Estimated by a model fitted to DFT

{"compound": "P63/mmc PtSn(10-10) on P63/mmc Er(10-10)", "method": "ML-estimated r2SCAN+rVV10", "work of separation [J/m²]": 3.18}
{"compound": "Pm-3m Ti3InN(110) on Fm-3m Co2MnGa(100)", "method": "ML-estimated r2SCAN+rVV10", "work of separation [J/m²]": 4.7}
{"compound": "CoPt (100)/AuSn (0001)", "method": "ML-estimated r2SCAN+rVV10", "work of separation [J/m²]": 3.19}
{"compound": "WTe₂ (001)/Mo₂GaC (0001)", "method": "ML-estimated r2SCAN+rVV10", "work of separation [J/m²]": 1.9}
{"compound": "Ta₂Si (112)/Re (0001)", "method": "ML-estimated r2SCAN+rVV10", "work of separation [J/m²]": 4.83}
{"compound": "Be (0001) deposited on Si-ended A15-type Mo₃Si (110)", "method": "ML-estimated r2SCAN+rVV10", "remark": "this method has passed no lab check, and failed one on pairs that react", "work of separation [J/m²]": 2.78}
{"compound": "SrSn (001)/Sm (0001)", "method": "ML-estimated r2SCAN+rVV10", "work of separation [J/m²]": 1.5}
{"compound": "NiGe (101)/PbI₂ (0001) [4H polytype]", "method": "ML-estimated r2SCAN+rVV10", "remark": "this method failed a lab check: work of separation", "work of separation [J/m²]": 0.64}